Properties predicted by machine learning for real and hypothetical materials (not simulated directly).

[ML-r2SCAN+rVV10] Ti3Al(0001)/MgGeP2(110) interface: shortest distance across = 2.38 Å
[ML-r2SCAN+rVV10] P-4m2 HgCdTe2(112) [zincblende (110)] on Pnma LaScO3(100): shortest distance across = 2.15 Å
[ML-r2SCAN+rVV10] Re(0001)/PdCoO2(01-15) interface: shortest distance across = 2.07 Å
[ML-r2SCAN+rVV10] Ti2GaN(0001)/SnSe(100) [Pnma] interface: shortest distance across = 2.52 Å
[ML-r2SCAN+rVV10] ScS(100)/CaO(100) interface: shortest distance across = 2.17 Å
[ML-r2SCAN+rVV10] Pnma SrNbO3(010) on Im-3m Ta(100), fit 4: shortest distance across = 2.13 Å
[ML-r2SCAN+rVV10] Fd-3m C(100) on P4/nmm ThOSe(001): shortest distance across = 2.00 Å
[ML-r2SCAN+rVV10] RbF(100)/FeCo(110) interface: shortest distance across = 2.07 Å